formula  functional  remark  average cation CN
a-Al0.68Zr0.32O0.66N0.66  ML-r²SCAN+rVV10  a learned potential made the glass  4.71
a-(SnO2)0.692(ZnO)0.209(Ga2O3)0.099  ML-r²SCAN+rVV10  a learned potential made the glass  5.41
a-(Al2O3)0.258(HfO2)0.415(BaO)0.327  ML-r²SCAN+rVV10  a learned potential made the glass  5.63
amorphous Ga86Pt8Fe6 oxide  ML-r²SCAN+rVV10  a learned potential made the glass  4.69